Values estimated by a neural network for possibly hypothetical materials (not simulated directly):

compound, method, remark, predicted band gap Eg including band-tail states [eV]
amorphous Si48Sr40Al12 oxynitride with 21% N, ML-HSE06, a learned potential made the glass, 4.17